Machine-learning estimates, not calculations

When the first-neighbour pair formed by one S atom in place of a host O atom and an interstitial Fe atom in α-quartz SiO2 is calculated with surrogate HSE06, the complex binding energy, S_O(0) + Fe_i(-1) → S_O–Fe_i(-1) is 0.58 eV.
When mobile interstitial Sn in charge state +2 in ZrO2 (tetragonal) is calculated with surrogate HSE06, the hopping barrier for long-range diffusion is 1.79 eV.